{"formula": "UNaCsCl6", "sg": "P-31c", "xc": "ML-r²SCAN+U+rVV10", "predicted least direct gap [eV]": 1.93}
{"formula": "AlInAg2Se4", "sg": "I-4", "xc": "ML-GW (G0W0@r²SCAN)", "predicted least direct gap [eV]": 1.73}
{"formula": "SrZn3C4O12", "sg": "R32", "xc": "ML-DFT-HSE06", "predicted least direct gap [eV]": 6.25}
{"formula": "Sn4Te3Se", "sg": "Pm", "xc": "ML-r²SCAN+rVV10", "predicted least direct gap [eV]": 0.58}
{"formula": "Al2ZnSrS5", "sg": "Pna2_1", "xc": "ML-DFT-r2SCAN", "predicted least direct gap [eV]": 3.66}
{"formula": "HfBeCu2Te4", "sg": "P-42m", "xc": "ML-r²SCAN+rVV10", "predicted least direct gap [eV]": 1.60}
{"formula": "ZrHfSr2Se2S4", "sg": "P-1", "xc": "ML-r²SCANh", "predicted least direct gap [eV]": 1.82}
{"formula": "HgMgF4", "sg": "I4/mcm", "xc": "ML-DFT-r2SCAN", "predicted least direct gap [eV]": 2.89}
{"formula": "Ti4Ba3O9", "sg": "C2", "xc": "ML-r²SCAN+U", "predicted least direct gap [eV]": 0.96}
{"formula": "GaYCd2Ge2N6", "sg": "Pna2_1", "xc": "ML-DFT-r2SCAN", "predicted least direct gap [eV]": 1.63}
{"formula": "C14H20Br2O2", "sg": "P21/c", "xc": "ML-r²SCAN+rVV10", "predicted least direct gap [eV]": 3.82}
{"formula": "HgRh2SiO6", "sg": "C2/c", "xc": "ML-r²SCAN+rVV10", "predicted least direct gap [eV]": 1.21}
{"formula": "In2BAs3O12", "sg": "P6_3/m", "xc": "ML-r²SCANh", "predicted least direct gap [eV]": 4.70}
{"formula": "Bi2YbO4I", "sg": "Amm2", "xc": "ML-DFT-r2SCAN", "predicted least direct gap [eV]": 0.66}
{"formula": "C11Cl14N4", "sg": "P-1", "xc": "ML-DFT-HSE06", "predicted least direct gap [eV]": 4.30}
{"formula": "CoBaN3", "sg": "C2/m", "xc": "ML-DFT-HSE06", "predicted least direct gap [eV]": 1.94}